Surrogate-model predictions

We ran estimated r²SCAN+rVV10 on body-centered tetragonal In(001) on hexagonal ZrNi3(10-11) and found that its ideal work of separation is 3.2 J/m2.

We ran estimated r²SCAN+rVV10 on orthorhombic Nb3B4(001) on cubic TaN(100) and found that its ideal work of separation is 2.86 J/m2.

We ran estimated r²SCAN+rVV10 on orthorhombic Zr2Se(100) on rhombohedral InSe(0001) (remark: this method failed a lab check: work of separation) and found that its ideal work of separation is 0.82 J/m2.

When trigonal Ta2C(0001) on tetragonal InBi(102) is calculated with estimated r²SCAN+rVV10, the ideal work of separation is 2.38 J/m2.

We ran estimated r²SCAN+rVV10 on tetragonal WB(001) on tetragonal ZrO2(001) (remark: this method failed a lab check: work of separation) and found that its ideal work of separation is 1.65 J/m2.

When fcc Cu(110) on cubic LuRh2(110) is calculated with estimated r²SCAN+rVV10, the ideal work of separation is 4.12 J/m2.

We ran estimated r²SCAN+rVV10 on bcc Mo(100) on rutile IrO2(101) and found that its ideal work of separation is 4.57 J/m2.

We ran estimated r²SCAN+rVV10 on orthorhombic ScGe(010) on orthorhombic TlI(111) (remark: this method failed a lab check: work of separation) and found that its ideal work of separation is 0.58 J/m2.

We ran estimated r²SCAN+rVV10 on hexagonal Cd(10-11) on α-W(100) and found that its ideal work of separation is 3.03 J/m2.

We ran estimated r²SCAN+rVV10 on orthorhombic Y3Ge5(001) on tetragonal Ba2CaWO6(112) (remark: this method failed a lab check: work of separation) and found that its ideal work of separation is 1.31 J/m2.

When I4/mmm WSi2(001) on P-421c Pd4S(001) is calculated with estimated r²SCAN+rVV10, the ideal work of separation is 4.6 J/m2.

We ran estimated r²SCAN+rVV10 on AuCu3-type TmIn3(111) on WC-type MoP(10-11) and found that its ideal work of separation is 2.65 J/m2.

We ran estimated r²SCAN+rVV10 on MAX-phase V2GaC(0001) on hexagonal MoC(10-10) and found that its ideal work of separation is 6.54 J/m2.

We ran estimated r²SCAN+rVV10 on Fm-3m LaH2(111) on I4122 CdAs2(100) (remark: this method failed a lab check: work of separation) and found that its ideal work of separation is 1.44 J/m2.

We ran estimated r²SCAN+rVV10 on tetragonal SnO(001) on tetragonal CaHCl(001) and found that its ideal work of separation is 0.35 J/m2.

When monoclinic MgV2O6(001) on trigonal BaMg2Sb2(0001) is calculated with estimated r²SCAN+rVV10, the ideal work of separation is 0.53 J/m2.